Machine-learning estimates, not calculations

With ML-HSE06, we obtain for vanadium (V, which isn't a vacancy) on C's site next to interstitial O in C [Fd-3m] a binding energy (positive if they attract) (Fermi level at the conduction band's bottom) of 1.16 eV.
Calculations on Cd on Ga's site next to a vacancy of Ga in zinc-blende GaAs [F-43m] with ML-predicted HSE06 yield a binding energy (positive if they attract) (Cd_Ga(-1) + v_Ga(-2) → Cd_Ga–v_Ga(-3)) of -0.26 eV.